Task: estimate the ML-r²SCAN+rVV10 result for ML ZrS3 supported on TiSe2.
Answer: rigid work of separation 0.28 J m-2

Task: estimate the ML-r²SCAN+rVV10 result for ML MoSe2 supported on NbN (100).
Answer: rigid work of separation 1.05 J m-2